Machine-learning estimates, not calculations

Q: What does ML-predicted HSE06 give for Ru migration by the interstitial mechanism in ZrO2 (P21/c) (monoclinic, charge +3)?
A: The activation energy for migration is 3.18 eV.

Q: What does ML-predicted HSE06 give for a single F atom replacing O in the first coordination shell of Re substituting for Hf in polar orthorhombic HfO2 (Pca21) (remark: shallow levels aren't counted)?
A: The +1/0 level, VBM-referenced is 4.39 eV.

Q: What does surrogate HSE06 give for the complex formed by vanadium in an interstitial position and a Si-for-Al substitution in theta-Al2O3 (C2/m, No. 12)?
A: The E_bind for (Si_{Al}–vanadium_{i})^2- formed from Si_{Al}^- + vanadium_{i}^- (positive if bound) is 1.32 eV.

Q: What does ML-HSE06 give for substitutional C on the W sublattice next to K replacing a W atom in bulk 2H-WSe2?
A: The binding energy (positive if they attract) (Fermi level at the valence band's top) is 1.83 eV.